Within ML-r²SCAN+rVV10, the (101) face of O4 Pd1 Te1 (P2/m) is found to have an ionisation energy of 6.52 eV.

Within ML-r2SCAN meta-GGA, the (010) face of Ca2 K1 N4 Re1 (Pmn2_1) is found to have an ionisation energy of 3.20 eV.

Within ML-r2SCAN meta-GGA, the (112) face of Mo1 O8 P2 (P2_1/c) is found to have an ionisation energy of 8.52 eV.

The (102) face of orthorhombic La2TiO5 was studied in ML-r²SCAN+U+rVV10, where its ionisation energy equals 5.79 eV.

Within ML-r2SCAN meta-GGA, the (0001) face of Hg3 Mg2 N2 S2 (R-3m) is found to have an ionisation energy of 5.57 eV.

The (151) face of K10 Mg1 S20 Sc8 Ti1 (P2/m) was studied in ML-r2SCAN meta-GGA, where its ionisation energy equals 4.56 eV.

The (10-10) face of C1 O4 Pu1 (P6_3/mmc) was studied in ML-r2SCAN meta-GGA, where its ionisation energy equals 6.30 eV.

The (211) face of S4 Sn1 Sr3 (I-43m) was studied in ML-r²SCAN+rVV10, where its ionisation energy equals 3.94 eV.

Within ML-r2SCAN meta-GGA, the (100) face of Ac1 Ag1 Se2 (P2_1/c) is found to have an ionisation energy of 5.50 eV.

The (001) surface of ReO2F3 (Cmce) was studied in ML-r²SCAN+rVV10, where its ionisation energy equals 9.55 eV.

Within ML-r²SCAN+rVV10, the (01-12) face of C9H12F9OP (R3c) is found to have an ionisation energy of 6.91 eV.

Within ML-r2SCAN meta-GGA, the (100) face of Hf2 O7 Rb2 Th1 (Cmc2_1) is found to have an ionisation energy of 3.61 eV.

Within ML-r2SCAN meta-GGA, the (201) surface of Ce8MnSc7O24 (P-1) is found to have an ionisation energy of 3.14 eV.

The (100) face of Br5 Cs3 Hg1 (I4/mcm) was studied in ML-r2SCAN meta-GGA, where its ionisation energy equals 5.71 eV.

Within ML-r2SCAN meta-GGA, the (013) face of Hf3 N4 (P-1) is found to have an ionisation energy of 4.92 eV.

The (001) face of ordered Ga0.5Al1.5S3 (P2_1) was studied in ML-r²SCAN+rVV10, where its ionisation energy equals 6.57 eV.

Within ML-r2SCAN meta-GGA, the (01-3) face of ordered Rb2SeI0.25Br1.75Cl4 (P-1) is found to have an ionisation energy of 6.29 eV.

Within ML-r2SCAN meta-GGA, the (310) face of Ca1 P1 Sb1 Sr1 Zn1 (Cmc2_1) is found to have an ionisation energy of 3.56 eV.

The (210) surface of Ba2LiAlO4 (P4/mmm) was studied in ML-r2SCAN meta-GGA, where its ionisation energy equals 3.59 eV.

Within ML-r²SCAN+rVV10, the (102) surface of Mg4Se3Te (I-42m) is found to have an ionisation energy of 6.19 eV.

Within ML-r²SCAN+rVV10, the (001) face of Rb2 S4 Sn1 U1 (P2/m) is found to have an ionisation energy of 2.07 eV.

Within ML-r2SCAN meta-GGA, the (001) face of Cr1 Na1 O4 Ti1 (Pnma) is found to have an ionisation energy of 4.86 eV.

Within ML-r2SCAN meta-GGA, the (011) face of Be4 S5 (C2/c) is found to have an ionisation energy of 6.37 eV.

Within ML-r2SCAN meta-GGA, the (10-1) face of Al2 In1 Mg1 N5 Si1 (P2_1) is found to have an ionisation energy of 4.97 eV.

The (010) face of ordered Cs0.5K0.5MgF3 (Cmcm) was studied in ML-r2SCAN meta-GGA, where its ionisation energy equals 6.70 eV.

The (10-11) surface of Rb3GaSe3 (P63/m) was studied in ML-r2SCAN meta-GGA, where its ionisation energy equals 3.96 eV.

The (001) surface of K2SrSiO4 (I-42m) was studied in ML-r2SCAN meta-GGA, where its ionisation energy equals 3.24 eV.

Within ML-r2SCAN meta-GGA, the (10-17) face of C2 Ca3 La2 O2 (R-3m) is found to have an ionisation energy of 2.34 eV.

Within ML-r²SCAN+rVV10, the (011) face of ordered CdTe0.5Se0.5 (P-1) is found to have an ionisation energy of 5.78 eV.

The (10-3) face of Ca1 Mg6 O17 P4 (P2_1/c) was studied in ML-r2SCAN meta-GGA, where its ionisation energy equals 6.51 eV.

Within ML-r2SCAN meta-GGA, the (110) face of Ba1 O2 Pt1 (Cmcm) is found to have an ionisation energy of 2.00 eV.

The (111) face of Ba2 Hg1 O6 Sc2 (C2/m) was studied in ML-r2SCAN meta-GGA, where its ionisation energy equals 4.59 eV.